1. Bi4Sb3Se [No. 121]: ML-r2SCAN+rVV10 largest principal plasma frequency 4.91 eV